# Surrogate-model predictions for known or invented materials

Calculations on the (010) surface of Sr2VN3 (C2/c) with ML-r2SCAN meta-GGA yield an ionization potential of 2.36 eV. With ML-r2SCAN meta-GGA, we obtain for a (10$\bar{1}$1)-oriented ordered Ga$_{0.5}$Al$_{0.5}$F$_{3}$ surface (R$\bar{3}$) an ionization potential of 9.99 eV. Calculations on a (011)-oriented MgN$_{2}$O$_{6}$ surface (P$\bar{1}$) with ML-r2SCAN+U+rVV10 yield an ionization potential of 8.11 eV. Calculations on a (100)-oriented KGeBi surface (C222$_{1}$) with ML-r2SCAN meta-GGA yield an ionization potential of 3.51 eV.